(01-12) MgMn<sub>4</sub>O<sub>8</sub> surface in R-3m by an ML model of the study of adsorption in HSE06 (starting from r²SCAN's structures) => hybrid-DFT (HSE06) adsorption energy for *H -0.92 eV
(110) Ga<sub>2</sub>SiS surface in I-42d by an ML model of the study of adsorption in HSE06 (starting from r²SCAN's structures) => ΔE<sub>ads</sub>(CO) at the HSE06 level -0.33 eV
(001) KSe<sub>2</sub> surface in C2/m by ML-RPBE => RPBE-calculated hydrogen adsorption energy ΔE_H* 0.50 eV
(100) Ni<sub>11</sub>Bi<sub>8</sub> surface in P4<sub>2</sub>/n by an ML model of the study of adsorption in HSE06+D4 (starting from r²SCAN's structures) => O* adsorption energy ΔE<sub>ads</sub> (hybrid DFT, HSE06+D4) 0.93 eV
(001) Ni<sub>3</sub>Au<sub>6</sub>GaSn<sub>2</sub>Sb<sub>6</sub> surface in Cmcm by ML-RPBE => RPBE-calculated oxygen adsorption energy ΔE_O* 1.54 eV
(110) FeTa surface in Pm-3m by ML-r²SCAN => *NH<sub>3</sub> adsorption energy ΔE from r2SCAN -1.14 eV
(10-17) La<sub>5</sub>Mn<sub>2</sub>B<sub>6</sub> surface in R-3m by ML-r²SCAN => adsorption energy E<sub>ads</sub> of H at the r2SCAN level -0.99 eV
CsSc4N2Te3 in P4/mmm, (001) surface by ML-RPBE => RPBE-calculated nitrogen adsorption energy ΔE_N* 1.81 eV